A fitted model's guesses for known or invented materials (not calculations):

W host with Zn solute at T = 650 K by ML-r2SCAN => intergranular segregation free energy -0.91 eV
Rh host with Sr solute at T = 400 K by ML-r2SCAN => intergranular segregation free energy -1.86 eV
Te in Co at 550 K by ML-r2SCAN => intergranular segregation free energy -0.86 eV
Au in Ir at 600 K by ML-r2SCAN => intergranular segregation free energy -0.70 eV